formula; functional; remark; E_c − E_F at the interface [eV]
C49 ZrSi2(021)/zinc-blende AlSb(111)A, coincidence cell 4; ML-r²SCAN+rVV10 with HSE06 band edges; this method failed a lab check; 0.91
tetragonal TaO2(100)/hexagonal BeO(11-20); ML-r²SCAN+rVV10 with HSE06 band edges; this method failed a lab check; 4.92
hexagonal Ti(10-11)/cubic Lu2O3(110); ML-r²SCAN+rVV10 with HSE06 band edges; this method failed a lab check; 1.01
cubic YPt3(100)/monoclinic AlGa3N4(010) [wurtzite (11-20)]; ML-r²SCAN+rVV10 with HSE06 band edges; this method failed a lab check; 1.83
P63/mmc Zr(0001) on Cmc21 K2S3(100); ML-r²SCAN+rVV10 with HSE06 band edges; this method failed a lab check; 1.41
rock-salt ErAs(100)/cubic MgS(100); ML-r²SCAN+rVV10 with HSE06 band edges; "this method failed a lab check; 4f levels left out"; 1.62
tetragonal NbTe4(100)/orthorhombic BiVO4(001); ML-r²SCAN+rVV10 with HSE06 band edges; this method failed a lab check; 0.66
orthorhombic Ru2Si(100)/trigonal CaZn2P2(0001); ML-r²SCAN+rVV10 with HSE06 band edges; this method failed a lab check; 0.77
tetragonal Pd4S(110)/tetragonal RbN3(001); ML-r²SCAN+rVV10 with HSE06 band edges; this method failed a lab check; 3.13
fcc Cu(110)/monoclinic ZrSe3(001); ML-r²SCAN+rVV10 with HSE06 band edges; this method failed a lab check; 0.16
Fm-3m NdS(100) on F-43m AlSb(111)B; ML-r²SCAN+rVV10 with HSE06 band edges; "this method failed a lab check; 4f levels left out"; 0.89
Im-3m Nb(110) on Pmc21 ScAlN2(010) [wurtzite (10-10)]; ML-r²SCAN+rVV10 with HSE06 band edges; this method failed a lab check; 1.59
cubic PtSn2(111)/orthorhombic GeAsSe(001); ML-r²SCAN+rVV10 with HSE06 band edges; this method failed a lab check; 0.65
P63/mmc La(0001) on Fm-3m Na2Te(110); ML-r²SCAN+rVV10 with HSE06 band edges; this method failed a lab check; 0.22
TaN(11-20) [P-62m]/hexagonal CaAgAs(10-10); ML-r²SCAN+rVV10 with HSE06 band edges; this method failed a lab check; 0.16
hexagonal Ti2AlC(0001)/KICl2(11-20) [R-3m], coincidence cell 2; ML-r²SCAN+rVV10 with HSE06 band edges; this method failed a lab check; 1.39
tetragonal MoSi2(101)/zinc-blende AlSb(110); ML-r²SCAN+rVV10 with HSE06 band edges; this method failed a lab check; 0.76
Fm-3m Pd(110) on Fm-3m Mg2Sn(111); ML-r²SCAN+rVV10 with HSE06 band edges; this method failed a lab check; 0.14
tetragonal Ta2B(101)/monoclinic HfZrO4(001) [ferroelectric hafnia (100)]; ML-r²SCAN+rVV10 with HSE06 band edges; this method failed a lab check; 1.49
orthorhombic SrRuO3(010)/ε-GaSe(0001); ML-r²SCAN+rVV10 with HSE06 band edges; this method failed a lab check; 0.37
rhombohedral Ti2O3(0001)/orthorhombic Ba2ZnBi2(010); ML-r²SCAN+rVV10 with HSE06 band edges; this method failed a lab check; 0.17
I4/m Ti5Te4(100) on R-3c Al2O3(0001); ML-r²SCAN+rVV10 with HSE06 band edges; this method failed a lab check; 4.65
cubic LaTe(100)/rhombohedral RbHoS2(10-14), coincidence cell 2; ML-r²SCAN+rVV10 with HSE06 band edges; "this method failed a lab check; 4f levels left out"; 0.30
Im-3m Cr(100) on P2/c LuTaO4(11-1); ML-r²SCAN+rVV10 with HSE06 band edges; this method failed a lab check; 1.29